{"compound": "Ba2La2NiW2O12", "space_group": "R-3m", "system": "W and La on each other's sites, charge: 0", "method": "ML-r²SCAN+U", "energy to exchange two nearby atoms [eV]": 4.89}
{"compound": "YBiO₄", "space_group": "P4/nbm", "system": "paired Bi-on-Y and Y-on-Bi antisites, charge: 0", "method": "ML-r²SCAN+U", "energy to exchange two nearby atoms [eV]": 1.65}